Predictions of a model fitted to DFT (not first-principles results):

Calculations on the (511) facet of VFe$_{14}$Ge (space group Cmmm, orthorhombic) with ML-r²SCAN yield a work function Φ of 4.59 eV.
Calculations on the (211) facet of CuZn$_{3}$ (space group Pm-3m, cubic) with ML-r²SCAN yield a work function Φ of 4.45 eV.
Calculations on the (101) facet of Cu$_{2}$Sn$_{2}$O$_{5}$ (space group Pc, monoclinic) with ML-r2SCAN+rVV10 yield a work function Φ of 5.26 eV.
Calculations on the (110) facet of Co$_{2}$P$_{14}$Ru$_{7}$C (space group I4/mmm, tetragonal) with ML-LDA yield a work function Φ of 5.14 eV.
With ML-r²SCAN, we obtain for the (102) facet of LaMgHf (space group P4/nmm, tetragonal) a work function Φ of 3.40 eV.
Calculations on the (21-30) facet of AgNi$_{2}$S$_{3}$ (space group P-3m1, trigonal) with ML-r²SCAN yield a work function Φ of 5.55 eV.
With ML-r²SCAN, we obtain for the (0001) facet of HfTaW$_{2}$ (space group P3m1, trigonal) a work function Φ of 3.37 eV.
Calculations on the (11-20) surface of Mg2Pd4GaTe (space group R-3m) with ML-r²SCAN yield a work function Φ of 4.25 eV.
With ML-r²SCAN, we obtain for the (111) facet of La$_{2}$InS (space group Cmcm, orthorhombic) a work function Φ of 3.00 eV.
Calculations on the (211) surface of Y3Fe (space group Pm-3m) with ML-r²SCAN yield a work function Φ of 2.98 eV.
With ML-r2SCAN+rVV10, we obtain for the (001) facet of Hf$_{6}$Sc$_{2}$TlIn$_{3}$P$_{4}$ (space group P4$_{2}$/mmc, tetragonal) a work function Φ of 4.26 eV.
Calculations on the (211) facet of Sc$_{2}$AuZn$_{3}$ (space group Fmmm, orthorhombic) with ML-LDA yield a work function Φ of 4.01 eV.